Properties predicted by machine learning for real and hypothetical materials:

compound	symmetry	case	theory	result
LuMg2In3S8	R-3m	(01-12) surface	ML-RPBE	E_ads(H) from RPBE 0.41 eV
Bi₃GdS₇Zn	R3c, No. 161	(112̄0) facet	ML-RPBE	E_ads(Cl) from RPBE -0.26 eV